amorphous As34Si10Se36Te20
functional: an ML model of a learned potential
mass density (ρ): 4.27 g/cm^3